ML-r2SCAN+rVV10 with HSE06 band edges gives an ε-Ni3N(0001)/titanium dioxide (100) (P42/mnm) stack (remark: this method failed a lab check) an electron barrier of 0.6 eV.

ML-r2SCAN+rVV10 gives ML WSi2N4 in contact with AuIn2(111) a unrelaxed work of separation of 0.3 J/m².

ML-HSE06 gives orthorhombic NiTb2RaO5 (space group No. 71) an electronic permittivity of 4.2.

ML-r2SCAN+U predicts that rhombohedral MnHf4P6O24 (space group No. 148) has an electron effective mass of 15 m_e.

ML-r²SCAN gives ScHf3N5 (space group Cm) a formation energy of -1.9 eV/atom.

ML-r²SCAN gives crystalline HfYN2 in contact with amorphous zirconia (remark: a learned potential made the glass; this method failed a lab check) an effective work function of 3.4 eV.

ML-r²SCAN gives BaTa in contact with amorphous zirconia, interfacial oxygen 2 nm⁻² (remark: a learned potential made the glass) a unrelaxed work of separation of 2.9 J/m².

ML-r2SCAN+U predicts that VNpO4 (space group Cmmm) has a hole mass of 2.3 m_e.